# Values estimated by a neural network for known or invented materials (not calculations)

[ML-HSE06] melt-quenched amorphous Si0.41Sr0.34Mg0.25OxNy (N/(N+O) = 0.23) (remark: a learned potential made the glass): estimated electronic gap counting tail states = 3.79 eV
[ML-HSE06] melt-quenched amorphous Al0.58La0.21Y0.12Si0.09O1.545 (remark: a learned potential made the glass): estimated electronic gap counting tail states = 5.38 eV
[ML-r2SCAN+D3] melt-quenched amorphous S44Se34Si22 (remark: a learned potential made the glass): estimated bandgap without tail states = 2.39 eV
[ML-r2SCAN+D3] melt-quenched amorphous Ge10S63Sb4Se10Si13 (remark: a learned potential made the glass): estimated bandgap without tail states = 2.32 eV
[ML-HSE06] melt-quenched amorphous Si0.8Sr0.2O1.8 (remark: a learned potential made the glass): estimated electronic gap counting tail states = 5.43 eV
[ML-HSE06] amorphous Mg53Si47 oxynitride with 12% N (remark: a learned potential made the glass): estimated electronic gap counting tail states = 4.51 eV
[ML-HSE06] melt-quenched amorphous Ga13Ge13S74 (remark: a learned potential made the glass): estimated bandgap without tail states = 2.61 eV
[ML-HSE06] melt-quenched amorphous GeOxNy (N/(N+O) = 0.2) (remark: a learned potential made the glass): estimated electronic gap counting tail states = 3.57 eV
[ML-HSE06] melt-quenched amorphous Al0.46Nb0.32Si0.11Sr0.11O1.82 (remark: a learned potential made the glass): estimated electronic gap counting tail states = 4.67 eV
[ML-HSE06] melt-quenched amorphous Al0.82Si0.18O1.59 (remark: a learned potential made the glass): estimated electronic gap counting tail states = 5.38 eV
[ML-r²SCAN] melt-quenched amorphous Ta0.55Al0.24La0.12Si0.09O2.095 (remark: a learned potential made the glass): estimated electronic gap counting tail states = 3.82 eV
[ML-r²SCAN] melt-quenched amorphous Si0.53Mg0.38Ti0.09O1.62 (remark: a learned potential made the glass): estimated electronic gap counting tail states = 3.22 eV
[ML-r²SCAN] melt-quenched amorphous Ge0.86Ti0.08Sr0.06O1.94 (remark: a learned potential made the glass): estimated electronic gap counting tail states = 3.57 eV
[ML-HSE06] amorphous Si63La37 oxide (remark: a learned potential made the glass): estimated electronic gap counting tail states = 5.80 eV
[ML-HSE06] melt-quenched amorphous Ga16Ge47S37 (remark: a learned potential made the glass): estimated bandgap without tail states = 1.84 eV
[ML-HSE06] melt-quenched amorphous Al0.54La0.4Si0.06O1.53 (remark: a learned potential made the glass): estimated electronic gap counting tail states = 5.27 eV